Estimated by a model fitted to DFT

compound	case	theory	result
zincblende CSi	Cl_C–V_Si center	ML-estimated HSE06	pairing energy (isolated defects minus complex) for (Cl_C-V_Si)•• from Cl_C••• + V_Si′ 4.39 eV
bixbyite O₃Y₂	diffusion of interstitial niobium, q=+5	ML-predicted HSE06	migration barrier 2.07 eV